orthorhombic S3 Sn1 Sr1 (No. 62), Sm incorporated on the Sr sublattice, in the growth that favours it most / ML-r2SCAN+rVV10 with HSE06 band edges (remark: further charges may be stable) / formation energy for E_F in the middle of the band gap -0.27 eV
monoclinic In1 O3 P1 (No. 14), O self-interstitial, in the growth that favours it most / ML-r2SCAN+rVV10 with HSE06 band edges (remark: further charges may be stable) / formation energy for E_F in the middle of the band gap 1.48 eV
Y3MoN5 (Pbcn), Ge on Mo's site / an ML model of the study of a defect (r2SCAN, against HSE06's band edges) (remark: further charges may be stable) / ΔH_f of the defect at E_F = E_VBM + E_g/2 in its most favorable growth limit 2.62 eV
monoclinic RbLiMoO4 (rubidium lithium molybdate) (No. 9), Mg incorporated on the Li sublattice, in the growth that favours it most / ML-r2SCAN with HSE06 band edges (remark: further charges may be stable) / formation energy for E_F in the middle of the band gap -0.37 eV
monoclinic Ba2 Ge3 O8 (No. 14), Ba self-interstitial, in the growth that favours it most / ML-r2SCAN with HSE06 band edges (remark: further charges may be stable) / formation energy for E_F in the middle of the band gap 1.44 eV
orthorhombic Cl1 Co1 S2 Sb1 (No. 62), Cl-on-S antisite defect, in the growth that favours it most / ML-r2SCAN with HSE06 band edges (remark: further charges may be stable) / formation energy for E_F in the middle of the band gap 0.57 eV
HfMo2O8 (C2/c), Ti on Hf's site, in the growth that favours it most / ML-r2SCAN with HSE06 band edges (remark: further charges may be stable) / formation energy for E_F in the middle of the band gap 1.27 eV
rhombohedral MoSeS (molybdenum sulfide selenide) (No. 160), N incorporated on the Se sublattice, in the growth that favours it most / ML-r2SCAN+rVV10 with HSE06 band edges (remark: further charges may be stable) / formation energy for E_F in the middle of the band gap 0.93 eV
BaGeO3 (C2/c), Al on Ge's site, in the growth that favours it most / ML-r2SCAN with HSE06 band edges (remark: further charges may be stable) / formation energy for E_F in the middle of the band gap 0.61 eV
Cu2CdGeSe2S2 (Fmm2), As on Ge's site, in the growth that favours it most / ML-r2SCAN with HSE06 band edges (remark: further charges may be stable) / formation energy for E_F in the middle of the band gap 1.23 eV
monoclinic Cd1 Mg2 S1 Se3 Sn1 (No. 8), interstitial H / an ML model of the study of a defect (r2SCAN, against HSE06's band edges) (remark: further charges may be stable) / ΔH_f of the defect at E_F = E_VBM + E_g/2 in its most favorable growth limit 1.51 eV
high-temperature barium metasilicate, K incorporated on the Ba sublattice, in the growth that favours it most / ML-r2SCAN with HSE06 band edges (remark: further charges may be stable) / formation energy for E_F in the middle of the band gap -0.18 eV
orthorhombic BaTa2O6 (barium metatantalate) (No. 60), Ba vacancy, in the growth that favours it most / ML-r2SCAN with HSE06 band edges (remark: further charges may be stable) / formation energy for E_F in the middle of the band gap 1.06 eV
ZnLu2S4 (Fd-3m), S vacancy, in the growth that favours it most / ML-r2SCAN with HSE06 band edges (remark: further charges may be stable) / formation energy for E_F in the middle of the band gap 0.38 eV
tetragonal As4 Be1 Si2 Zn1 (No. 121), Be vacancy, in the growth that favours it most / ML-r2SCAN with HSE06 band edges (remark: further charges may be stable) / formation energy for E_F in the middle of the band gap 1.49 eV
orthorhombic ordered CaSi0.5Ge1.5Te2As (No. 62), Si vacancy, in the growth that favours it most / ML-r2SCAN+rVV10 with HSE06 band edges (remark: further charges may be stable) / formation energy for E_F in the middle of the band gap 1.21 eV
rhombohedral Cs4PbBr6 (tetracesium lead hexabromide) (No. 167), Br-on-Cs antisite defect, in the growth that favours it most / ML-r2SCAN+rVV10 with HSE06 band edges (remark: further charges may be stable) / formation energy for E_F in the middle of the band gap 1.16 eV
rhombohedral Ga2 Mg1 S2 Te2 (No. 166), interstitial F, in the growth that favours it most / ML-r2SCAN+rVV10 with HSE06 band edges (remark: further charges may be stable) / formation energy for E_F in the middle of the band gap 1.53 eV
AgZn2AlS4 (I-42m), Na on Zn's site, in the growth that favours it most / ML-r2SCAN with HSE06 band edges (remark: further charges may be stable) / formation energy for E_F in the middle of the band gap 0.29 eV
cubic Al1 Ge4 P7 Ra3 (No. 216), S incorporated on the P sublattice / an ML model of the study of a defect (r2SCAN, against HSE06's band edges) (remark: further charges may be stable) / ΔH_f of the defect at E_F = E_VBM + E_g/2 in its most favorable growth limit 0.93 eV
tetragonal magnesium orthotitanate, interstitial Pd, in the growth that favours it most / ML-r2SCAN with HSE06 band edges (remark: further charges may be stable) / formation energy for E_F in the middle of the band gap 3.36 eV
HgBi2SeS3 (Fd-3m), Se on Hg's site, in the growth that favours it most / ML-r2SCAN with HSE06 band edges (remark: further charges may be stable) / formation energy for E_F in the middle of the band gap 1.04 eV
cubic Sc2Si2O7 (scandium disilicate) (No. 227), interstitial H / an ML model of the study of a defect (r2SCAN, against HSE06's band edges) (remark: further charges may be stable) / ΔH_f of the defect at E_F = E_VBM + E_g/2 in its most favorable growth limit 1.81 eV
Ca3WO6 (R-3), La on Ca's site, in the growth that favours it most / ML-r2SCAN with HSE06 band edges (remark: further charges may be stable) / formation energy for E_F in the middle of the band gap -0.87 eV
SrZnAl2S5 (C2/m), Si on Al's site, in the growth that favours it most / ML-r2SCAN with HSE06 band edges (remark: further charges may be stable) / formation energy for E_F in the middle of the band gap 0.57 eV
tetragonal ordered Mg0.4Cd0.6Se (No. 119), Sb incorporated on the Se sublattice / an ML model of the study of a defect (r2SCAN+rVV10, against HSE06's band edges, with one trapped carrier's self-interaction removed) (remark: further charges may be stable) / ΔH_f of the defect at E_F = E_VBM + E_g/2 in its most favorable growth limit 1.42 eV
Bi2Mo3O12 (P21/c), interstitial N / an ML model of the study of a defect (r2SCAN, against HSE06's band edges) (remark: further charges may be stable) / ΔH_f of the defect at E_F = E_VBM + E_g/2 in its most favorable growth limit 4.29 eV
Zn3TeS2 (Cc), interstitial S, in the growth that favours it most / ML-r2SCAN with HSE06 band edges (remark: further charges may be stable) / formation energy for E_F in the middle of the band gap 2.80 eV
tetragonal ordered Cd0.5Mg0.5Te (No. 122), Sb incorporated on the Te sublattice / an ML model of the study of a defect (r2SCAN+rVV10, against HSE06's band edges, with one trapped carrier's self-interaction removed) (remark: further charges may be stable) / ΔH_f of the defect at E_F = E_VBM + E_g/2 in its most favorable growth limit 0.88 eV
triclinic ordered Sb2Se0.75S2.25 (No. 2), interstitial Pd / an ML model of the study of a defect (r2SCAN+rVV10, against HSE06's band edges) (remark: further charges may be stable) / ΔH_f of the defect at E_F = E_VBM + E_g/2 in its most favorable growth limit 0.88 eV
tetragonal Ag1 In5 Te8 (No. 111), interstitial H / an ML model of the study of a defect (r2SCAN+rVV10, against HSE06's band edges) (remark: further charges may be stable) / ΔH_f of the defect at E_F = E_VBM + E_g/2 in its most favorable growth limit 1.35 eV
rhombohedral Ga1 S6 Sc3 (No. 146), Sc vacancy, in the growth that favours it most / ML-r2SCAN with HSE06 band edges (remark: further charges may be stable) / formation energy for E_F in the middle of the band gap 1.61 eV